Formula & Symmetry & Method & Reflectance at 650 nm [%] \\
\hline
Pd$_6$Au$_2$Zn & C2/m & ML-DFT-r2SCAN & 66.5 \\